Output of a DFT surrogate for possibly hypothetical materials.

Calculations on a neutral N vacancy in C₉H₁₂N₂O₆ in No. 1 (at the N-rich extreme) with ML-r2SCAN yield a change of net moment of 1.00 μB.
With ML-r2SCAN+U, we obtain for a neutral O vacancy in Cu₂GaO₄ in No. 227 (at the O-rich extreme) a change of net moment of -0.30 μB.
With ML-r2SCAN, we obtain for a neutral Zr vacancy in La₂MnAl₃Zr₄ in No. 115 (at the Zr-rich extreme) a change of net moment of 0.56 μB.
Calculations on a neutral Ga vacancy in Be₃Ga₂N₄ in No. 15 (at the Ga-rich extreme) with ML-r2SCAN yield a change of net moment of 2.21 μB.
With ML-r2SCAN, we obtain for a neutral O vacancy in SrSnO₃ in No. 15 (at the O-rich extreme) a change of net moment of 0.00 μB.
Calculations on a neutral Ti vacancy in Ti3ON3 in Cmcm (Ti-rich) with ML-r2SCAN yield a change of net moment of 0.00 μB.
Calculations on a neutral O vacancy in KTiIO₆ in No. 149 (at the O-rich extreme) with ML-r2SCAN yield a change of net moment of 0.01 μB.
Calculations on a neutral Y vacancy in Y₃Bi in No. 223 (at the Y-rich extreme) with ML-r2SCAN yield a change of net moment of -2.28 μB.
With ML-r2SCAN, we obtain for a neutral Sr vacancy in SrPd2As2 in I4/mmm (Sr-rich) a change of net moment of 0.00 μB.
With ML-r2SCAN, we obtain for a neutral O vacancy in Pt₈ON₂ in No. 12 (at the O-rich extreme) a change of net moment of 0.00 μB.
Calculations on a neutral Mg vacancy in EuMgPd in P-3m1 (Mg-rich) with ML-r2SCAN yield a change of net moment of -0.35 μB.
Calculations on a neutral Au vacancy in LaAu₄Be₃ in No. 129 (at the Au-rich extreme) with ML-r2SCAN yield a change of net moment of 0.01 μB.
Calculations on a neutral Si vacancy in CaNiIrSi₂ in No. 119 (at the Si-rich extreme) with ML-r2SCAN yield a change of net moment of 0.00 μB.
Calculations on a neutral Mn vacancy in MnO in No. 63 (at the Mn-rich extreme) with ML-r2SCAN yield a change of net moment of 4.03 μB.
Calculations on a neutral Ra vacancy in Ra₃Si₂B₆O₁₆ in No. 2 (at the Ra-rich extreme) with ML-r2SCAN yield a change of net moment of 2.09 μB.
Calculations on a neutral Rh vacancy in Pb₃RhTe₄ in No. 123 (at the Rh-rich extreme) with ML-r2SCAN+rVV10 yield a change of net moment of 0.01 μB.